ML estimates (not first-principles results).

Compound, Symmetry, Method, Interband ε_2 at 1.25 eV
LaAu4In8Ga, "P4mm, #99", ML-r2SCAN, 30.0
YTi5Zn4, P4/mmm, ML-r2SCAN, 30.6
ThCr2Si2-type ScCo2Si2, -, ML-r2SCAN, 24.2
CsIr2B2, P4/mmm, ML-r2SCAN+rVV10, 2.83
Sr3CdAg6Sn2, "Cm, #8", ML-r2SCAN, 26.1
Sr4Be3, "I-43d, #220", ML-r2SCAN+rVV10, 17.9
Ca2AgRh7, "P-4m2, #115", ML-r2SCAN, 42.1
Ca2VPt3Si4, "P-4m2, #115", ML-r2SCAN, 28.5